Values estimated by a neural network for possibly hypothetical materials (not first-principles results)

crystal, symmetry, functional, band gap pressure coefficient [meV/GPa]
C8H6NiN3, Pmna, ML-r2SCAN+rVV10, -85